# ML estimates for possibly hypothetical materials

Calculations on CaLa5As6 in #12 with ML-r2SCAN+rVV10 yield a wavelength (dip in reflectance) of 483 nm.

With ML-r²SCAN, we obtain for BaTiGa2Ge in #3 a wavelength (dip in reflectance) of 532 nm.

With ML-r2SCAN+rVV10, we obtain for La5Bi4Sb in #139 a wavelength (dip in reflectance) of 607 nm.

Calculations on Sr4CuBi2 in #166 with ML-r2SCAN+rVV10 yield a wavelength (dip in reflectance) of 636 nm.

Calculations on Mg3Sc3Al3Zn2In in R-3m with ML-r²SCAN yield a wavelength (dip in reflectance) of 518 nm.

With ML-r²SCAN, we obtain for Rh6InAl4Sn in #71 a wavelength (dip in reflectance) of 545 nm.

With ML-r²SCAN, we obtain for SrRhPtAl in #216 a wavelength (dip in reflectance) of 500 nm.

Calculations on MgTi32Zn7Sb8O16 in P-6m2 with ML-r²SCAN yield a wavelength (dip in reflectance) of 524 nm.

With ML-r²SCAN, we obtain for Y4Ge2RhAu in #166 a wavelength (dip in reflectance) of 499 nm.

With ML-r2SCAN+rVV10, we obtain for Bi4AuSeS2 in #10 a wavelength (dip in reflectance) of 574 nm.

With ML-r2SCAN+rVV10, we obtain for CaBiSb2Se4 in #58 a wavelength (dip in reflectance) of 581 nm.

Calculations on Ge3SiMn2 in #123 with ML-r²SCAN yield a wavelength (dip in reflectance) of 478 nm.

Calculations on LaInPb6 in #123 with ML-r²SCAN yield a wavelength (dip in reflectance) of 497 nm.

Calculations on Sc3Zr4In in Amm2 with ML-r²SCAN yield a wavelength (dip in reflectance) of 488 nm.

With ML-r²SCAN, we obtain for Ti6AgAl2 in P-62m a wavelength (dip in reflectance) of 474 nm.

Calculations on Zr5CuPb3 in #193 with ML-r²SCAN yield a wavelength (dip in reflectance) of 532 nm.